# Values estimated by a neural network for possibly hypothetical materials

a (1 0 0)-oriented PtRhFeGe surface (Pmn2_1) was studied in ML-DFT (r2SCAN), where its surface energy equals 1.5 J/m2. ScKCs2Cl6 (Fm-3m) was studied in ML-r2SCAN+rVV10, where its shear modulus equals 11 GPa. Within ML-r2SCAN+rVV10 with HSE06 band edges, the FeAl3Si2(001) (Pbcn)/Al2O3(0001) (R-3c) interface (remark: this method failed a lab check) is found to have an electron barrier of 3.4 eV. a (0 4 1)-oriented PtTe5 surface (Cmcm) was studied in ML-r2SCAN+D4, where its surface energy equals 0.2 J/m2. Sn in Ru at 750 K was studied in ML-DFT (r2SCAN), where its free energy of segregation to grain boundaries equals -0.7 eV. Within ML-r2SCAN+rVV10, monolayer Bi2Te3 on Sn(101) is found to have a unrelaxed work of separation of 0.4 J/m². Within ML-DFT (r2SCAN), Zr6RhAl2 (P-4m2) is found to have an energy of formation of -0.4 eV/atom. Within ML-DFT (r2SCAN), a (1 0 2)-oriented Nb2CaBa7O21 surface (I-42m) (from the bulk band edges) is found to have an ionization energy of 4.1 eV. barium orthosilicate (Pbcm) was studied in ML-DFT (r2SCAN), where its estimated band gap equals 5.4 eV. Within ML-r2SCAN with HSE06 band edges, Ti3Au on ZnO(0001) (remark: this method failed a lab check) is found to have an electron barrier of -0.7 eV. The (111) surface of La2PdZn7 (P-4m2) was studied in ML-DFT (r2SCAN), where its surface energy equals 1.1 J/m2. Within ML-DFT (r2SCAN), Co in dilute solid solution in lanthanum (P6_3/mmc) is found to have a heat of solution from its element of 0.8 eV. Within ML-r2SCAN with hybrid band edges, the InSb–B0.8Si0.2O1.6 interface (remark: a learned potential made the glass; this method failed a lab check) is found to have an electron barrier of 5.1 eV. Pd12NiMn3 (P4/mmm) was studied in ML-DFT (r2SCAN), where its phonon-limited resistivity at 300 K equals 12 μΩ cm. Within ML-r2SCAN+rVV10 with HSE06 band edges, Sr(111) on CaO(110) (rock salt structure) is found to have an electron barrier of 1.2 eV. the junction between Si0.71875Ge0.28125 and Ge, (110) orientation, at the in-plane lattice constant of Ge was studied in ML-HSE06 with spin–orbit coupling (remark: this method failed a lab check), where its electron barrier from the first layer into the second equals 0.3 eV. yttrium oxyfluoride (Pnma) was studied in ML-DFT (r2SCAN), where its shear modulus equals 60 GPa. Within ML-r2SCAN with HSE06 band edges, WB2 on AlAs(110) (remark: this method failed a lab check) is found to have an electron barrier of 0.6 eV. BaBr2(001) (Pnma) on AlF3(10-14) (R-3c) was studied in ML-r2SCAN+rVV10 (remark: this method failed a lab check), where its work of separation equals 0.7 J/m². Within ML-r2SCAN+rVV10, the interface between Re(0001) and BeO(10−10) (remark: this method failed a lab check) is found to have a work of separation of 0.9 J/m². GaBa3Sb3 (Cmce) (evaluated at temperature T = 300 K) was studied in ML-DFT (r2SCAN), where its isotopically pure lattice thermal conductivity equals 1.0 W/(m K). Ag2MgSnSe4 (I-4) (at 300 K) was studied in ML-r2SCAN+rVV10, where its isotopically pure lattice thermal conductivity equals 0.5 W/(m K). Within ML-r2SCAN+rVV10, a-(GeO2)0.599(Y2O3)0.259(Na2O)0.102(TiO2)0.041 (remark: a learned potential made the glass) is found to have a formation energy of -2.7 eV/atom. Within ML-r2SCAN+rVV10, C2H8N4O4Se (P-1) is found to have a hole mass of 7 m_e. In2Rh2TaHf (R-3m) was studied in ML-DFT (r2SCAN), where its estimated band gap equals 0.0 eV. NbTaCSe2 (P3m1) was studied in ML-r2SCAN+rVV10, where its bulk modulus equals 73 GPa. a (0 0 1)-oriented In2GeSe surface (I-42d) (from the bulk band edges) was studied in ML-r2SCAN+rVV10, where its ionization energy equals 4.7 eV. Within ML-r2SCAN+U, RaCo3V2O10H2 (R-3m) is found to have a shear modulus of 37 GPa. TiAlAsO6 (I-4) was studied in ML-DFT (r2SCAN), where its energy of formation equals -2.5 eV/atom. Within ML-r2SCAN with HSE06's shift, a-As61Te39 (remark: a learned potential made the glass; this method failed a lab check) is found to have an estimated Tauc gap of 0.7 eV. Ti2Bi2S7 (Pnnm) was studied in ML-DFT (r2SCAN), where its bulk modulus equals 39 GPa. Within ML-DFT (r2SCAN), GaY2Ge (P2_1/m) is found to have a plasma frequency of 3.2 eV.